These calculated values have been blurred a little, so none is exact

With approximate HSE06, we obtain for an oxygen divacancy in monoclinic HfO2 a binding energy of the complex (positive = bound) for V_O[2-] + V_O[-] ⇌ (V_O-V_O)[3-] of 0.42 eV.